Machine-learning estimates, not calculations

Compound; Functional; Remark; W_sep [J m-2]
Im-3m W(100) on I-42d ZnGeP2(110); ML-estimated r2SCAN+rVV10; this method failed a lab check: work of separation; 3.97
NdOBr (001) with a ZrRu (100) overlayer; ML-estimated r2SCAN+rVV10; this method failed a lab check: work of separation; 0.78
Ti (0001) with a TiB2 (10-12) overlayer; ML-estimated r2SCAN+rVV10; -; 5.51
P4/nmm SnO(001) on I-42m Cu2ZnGeSe4(001); ML-estimated r2SCAN+rVV10; -; 0.62
MgCl2 (0001) with a Ta2C (0001) overlayer; ML-estimated r2SCAN+rVV10; this method failed a lab check: work of separation; 0.2
Hf3Te2 (001) with a SmRh (100) overlayer; ML-estimated r2SCAN+rVV10; -; 1.51
MgCu2 (111) with a FeNi3 (111) overlayer; ML-estimated r2SCAN+rVV10; -; 3.82
RbTbSe2 (10-14) with a SrMg2Sb2 (0001) overlayer; ML-estimated r2SCAN+rVV10; -; 0.67